# Values estimated by a neural network for real and hypothetical materials (not first-principles results)

[ML-DFT-r2SCAN] ThAu₂Cd (Fm3̄m, no. 225): average linear thermal expansivity at room temperature = 16.3 ppm/°C
[ML-r²SCAN, quasi-harmonic to first order] Y2Ga2SbC4 (Pnma): r²SCAN orientation-averaged coefficient of linear thermal expansion at room temperature = 8.6 ppm/°C
[ML-r²SCAN+rVV10, quasi-harmonic to first order] Y₅Si₃N₉ (Cmce, no. 64): r²SCAN orientation-averaged coefficient of linear thermal expansion at room temperature = 6.7 ppm/°C
[ML-r²SCAN, quasi-harmonic to first order] La₆Si₃GeO₁₈ (P2₁2₁2₁, no. 19): r²SCAN orientation-averaged coefficient of linear thermal expansion at room temperature = 6.8 ppm/°C
[ML-DFT-r2SCAN] ScW₇ (Im3̄m, no. 229): average linear thermal expansivity at room temperature = 4.9 ppm/°C
[ML-r²SCAN+rVV10, quasi-harmonic to first order] Ba₃In₂O₆ (I4/mmm, no. 139): r²SCAN orientation-averaged coefficient of linear thermal expansion at room temperature = 12.2 ppm/°C
[ML-r²SCAN, quasi-harmonic to first order] Th₃Ni₆As₃Ir₃Os (Cm, no. 8): r²SCAN orientation-averaged coefficient of linear thermal expansion at room temperature = 9.5 ppm/°C
[ML-r²SCAN, quasi-harmonic to first order] MgCdS₂ (C2/m, no. 12): r²SCAN orientation-averaged coefficient of linear thermal expansion at room temperature = 16.9 ppm/°C
[ML-r²SCAN+rVV10, quasi-harmonic to first order] MgCd₂ZnSe₄ (I4̄, no. 82): r²SCAN orientation-averaged coefficient of linear thermal expansion at room temperature = 5.0 ppm/°C
[ML-r²SCAN, quasi-harmonic to first order] Sc6Fe16Bi7 (Fm-3m): r²SCAN orientation-averaged coefficient of linear thermal expansion at room temperature = 12.5 ppm/°C
[ML-r²SCAN, quasi-harmonic to first order] LaCuO₂ (P6₃/mmc, no. 194): r²SCAN orientation-averaged coefficient of linear thermal expansion at room temperature = 3.1 ppm/°C
[ML-DFT-r2SCAN] LaNi₂ (P6/mmm, no. 191): average linear thermal expansivity at room temperature = 10.6 ppm/°C
[ML-r²SCAN, quasi-harmonic to first order] Y₃O₄ (I4/mmm, no. 139): r²SCAN orientation-averaged coefficient of linear thermal expansion at room temperature = 7.7 ppm/°C
[ML-r²SCAN+rVV10] AlGa₂Sb₃ (Pmn2₁, no. 31): average linear thermal expansivity at room temperature = 6.0 ppm/°C
[ML-DFT-r2SCAN] LaScC2 (P42/mmc): average linear thermal expansivity at room temperature = 7.8 ppm/°C
[ML-r²SCAN+rVV10] CaMg3Be4Te8 (Pm): average linear thermal expansivity at room temperature = 7.4 ppm/°C
[ML-r²SCAN, quasi-harmonic to first order] Hf₂Ir₅PtB (Cm, no. 8): r²SCAN orientation-averaged coefficient of linear thermal expansion at room temperature = 6.9 ppm/°C
[ML-r²SCAN, quasi-harmonic to first order] YMnC₂ (Pnma, no. 62): r²SCAN orientation-averaged coefficient of linear thermal expansion at room temperature = 8.1 ppm/°C
[ML-DFT-r2SCAN] TiFe₉CoGeB₂ (Pnma, no. 62): average linear thermal expansivity at room temperature = 10.5 ppm/°C
[ML-r²SCAN, quasi-harmonic to first order] Sc₆AsS₄ (Pc, no. 7): r²SCAN orientation-averaged coefficient of linear thermal expansion at room temperature = 11.5 ppm/°C
[ML-r²SCAN, quasi-harmonic to first order] RbNb₃O₈ (P2₁/c, no. 14): r²SCAN orientation-averaged coefficient of linear thermal expansion at room temperature = 9.4 ppm/°C
[ML-r²SCAN, quasi-harmonic to first order] BeSe (P63mc): r²SCAN orientation-averaged coefficient of linear thermal expansion at room temperature = 7.6 ppm/°C
[ML-r²SCAN, quasi-harmonic to first order] LaMn₂₀Ge₇Au₁₂ (R3̄m, no. 166): r²SCAN orientation-averaged coefficient of linear thermal expansion at room temperature = 15.8 ppm/°C
[ML-r²SCAN, quasi-harmonic to first order] GaRh5S8 (F-43m): r²SCAN orientation-averaged coefficient of linear thermal expansion at room temperature = 7.8 ppm/°C